# Output of a DFT surrogate for real and hypothetical materials (not calculations)

[ML-r²SCAN with HSE06 band edges] Au3Cu on Si(001), with segregated Sb (remark: this method failed a lab check): electron barrier = 0.44 eV
[ML-r²SCAN with HSE06 band edges] PdCu₃ in contact with GaAs (001) (remark: this method failed a lab check): electron barrier = 0.69 eV
[ML-r²SCAN with HSE06 band edges] CuAl₂ in contact with AlSb (001) (remark: this method failed a lab check): electron barrier = 0.90 eV
[ML-r²SCAN with HSE06 band edges] WIr3 on 4H-SiC(000-1) (remark: this method failed a lab check): electron barrier = 1.05 eV
[ML-r²SCAN with HSE06 band edges] PtSi in contact with GaN (0001̄) (remark: this method failed a lab check): electron barrier = 0.70 eV
[ML-r²SCAN with HSE06 band edges] MgRh in contact with Si (001), with Be segregation (remark: this method failed a lab check): electron barrier = 0.58 eV
[ML-r²SCAN with HSE06 band edges] V₃Pd in contact with ZnTe (110) (remark: this method failed a lab check): electron barrier = 1.00 eV
[ML-r²SCAN with HSE06 band edges] ZrPt₃ in contact with GaAs (110) (remark: this method failed a lab check): electron barrier = 0.58 eV
[ML-r²SCAN with HSE06 band edges] V2AlC on GaN(000-1) (remark: this method failed a lab check): electron barrier = 0.40 eV
[ML-r²SCAN with HSE06 band edges] ErAs on O-terminated diamond(111) (remark: this method failed a lab check; 4f levels left out): electron barrier = 4.11 eV
[ML-r²SCAN with HSE06 band edges] Lu₃Si₅ in contact with AlN (101̄0) (remark: this method failed a lab check): electron barrier = 2.35 eV
[ML-r²SCAN with HSE06 band edges] HfNi₂Ga in contact with β-Ga₂O₃ (100) (remark: this method failed a lab check): electron barrier = 0.08 eV
[ML-r²SCAN with HSE06 band edges] TaPt₃ in contact with 6H-SiC (0001̄) (remark: this method failed a lab check): electron barrier = 0.90 eV
[ML-r²SCAN with HSE06 band edges] PdCu in contact with Ga₂AsSb (001) (remark: this method failed a lab check): electron barrier = 0.16 eV
[ML-r²SCAN with HSE06 band edges] TiAl2 on In2AsP(001) (remark: this method failed a lab check): electron barrier = -0.12 eV
[ML-r²SCAN with HSE06 band edges] RhO2 on InGaAs2(110) (remark: this method failed a lab check): electron barrier = 0.24 eV
[ML-r²SCAN with HSE06 band edges] TaB₂ in contact with AlN (0001) (remark: this method failed a lab check): electron barrier = 2.74 eV
[ML-r²SCAN with HSE06 band edges] ScP in contact with CdZnTe₂ (001) (remark: this method failed a lab check): electron barrier = 0.71 eV
[ML-r²SCAN with HSE06 band edges] YAs on AlN(10-10) (remark: this method failed a lab check): electron barrier = 2.58 eV
[ML-r²SCAN with HSE06 band edges] Hf₃Rh₅ in contact with Si (110) (remark: this method failed a lab check): electron barrier = 0.58 eV
[ML-r²SCAN with HSE06 band edges] RhO₂ in contact with Ge (001) (remark: this method failed a lab check): electron barrier = 0.58 eV
[ML-r²SCAN with HSE06 band edges] La₃In in contact with 4H-SiC (0001) (remark: this method failed a lab check): electron barrier = 1.09 eV
[ML-r²SCAN with HSE06 band edges] Zr2Pd on Ge(111) (remark: this method failed a lab check): electron barrier = 0.46 eV
[ML-r²SCAN with HSE06 band edges] Zr5Si3 on c-BN(001) (remark: this method failed a lab check): electron barrier = 3.13 eV